- Ba2MgIn2As2Te2 [P63/mmc, no. 194]: ML-r2SCAN+rVV10 estimated band-gap energy 0.57 eV
- ScHfTaO6 [Pbcn, no. 60]: ML-HSE06 (remark: without LO-TO splitting) ω_max(Γ) 852 cm^-1
- melt-quenched amorphous Te0.35Si0.25Se0.25As0.15: an ML model of a learned potential mass density (ρ) 4.01 g/cm^3
- CuAuSe [Pnma, no. 62]: ML-r²SCAN average linear thermal expansion coefficient at 300 K 14.4 ppm/°C
- Y3Si5/4H-SiC(000-1) interface: ML-r²SCAN interfacial energy 1.61 J/m²
- Cu2SiSe3 [Cc], temperature: 300: ML-r²SCAN average lattice thermal conductivity κL at 300 K without isotope scattering (Boltzmann transport equation, r2SCAN) 3.3 W/m·K
- WNi4/AlSb(110) interface: ML-r²SCAN interfacial energy 0.49 J/m²
- junction between In0.6875Al0.1875Ga0.125As0.6875P0.3125 and InxAl1−xSb (x = 0.0625) grown on GaAs(001): ML-HSE06+SOC (remark: this method failed a lab check) VBO (In0.6875Al0.1875Ga0.125As0.6875P0.3125 relative to In0.0625Al0.9375Sb) -0.82 eV
- Hf5Co4Pd [P4/mmm, no. 123]: ML-r²SCAN estimated band-gap energy 0.00 eV
- TmMnFeSi2 (103) surface [P4/nmm, no. 129]: ML-r²SCAN specific surface energy 1.71 J/m²
- Mg13O9 [R-3m, no. 166]: ML-r2SCAN+rVV10 G 63 GPa
- TiNi2Ga/AlGaSb2(110) interface: ML-r2SCAN with HSE06 band edges (remark: this method failed a lab check) n-SBH 0.28 eV
- Zn0.6875Cd0.3125Se/Cd0.5625Hg0.4375S0.3125Se0.5Te0.1875 on GaAs(001): ML-HSE06+SOC (remark: this method failed a lab check) VBO (Zn0.6875Cd0.3125Se relative to Cd0.5625Hg0.4375S0.3125Se0.5Te0.1875) -0.53 eV
- Sc2InB3 (0001) surface [P-3m1, no. 164]: ML-r2SCAN+rVV10 electron work function 4.42 eV
- Nd8Y12Ge5S20 [P31m]: ML-r²SCAN (remark: 4f levels left out) estimated band-gap energy 0.00 eV
- Y11W12SbO48 [Cm, no. 8]: ML-HSE06 estimated band-gap energy 1.72 eV